At the ML-r²SCAN+U level, NiCu2Ti3(NbO4)6 (space group R3) shows a bulk modulus (K) of 174 GPa.

At the ML-r2SCAN meta-GGA level, Mn6ZnBi2 (space group P-62m) shows a DOS at the Fermi level of 0.489 per eV per atom.

According to ML-r2SCAN meta-GGA, BH8C7N11 (space group Immm) has an isochoric specific heat capacity (298 K) of 1.10 J/(g K).

At the ML-r²SCAN+U level, Na4V3Ge3O12(O3) (space group P-4) shows a magnetization M of 0.031 Bohr magnetons per atom.

At the ML-r²SCAN with HSE06 band edges level, a F_i center in trigonal rubidium hexafluorogermanate (at the chemical potential limit most favorable to the defect) (remark: further charges may be stable) shows a formation energy (charge +1, Fermi level at VBM) of 0.81 eV.

According to ML-r2SCAN meta-GGA, MoRh2Pt (space group Ama2) has an ε_2^inter(3 eV) of 31.7.

According to ML-r2SCAN meta-GGA, Pd5KS (space group P4/mmm) has a spectral reflectance R(λ) at 633 nm of 51.3 %.

At the ML-HSE06 hybrid DFT level, a Sr_Rb center in RbLiTe (space group Pnma) (remark: further charges may be stable) shows a transition level ε(0/+) measured down from the CBM of 0.09 eV.

At the ML-r2SCAN meta-GGA level, AgTaSi2O7 (space group R3) shows a hydrostatic pressure coefficient of the energy gap of -27 meV/GPa.

At the ML-r²SCAN+rVV10 level, Y6BiSb2Te3 (space group Imm2) shows a C33 of 106 GPa.

At the ML-r2SCAN meta-GGA level, TiZn5Ni18Pd2 (space group P-6m2) shows a color coordinate L* of 83.7.

According to ML-r2SCAN meta-GGA, Ti44Cr3Ga6Sb6As6 (space group Pnma) has a ρλ along the worst axis of 66 ×10⁻¹⁶ Ω m².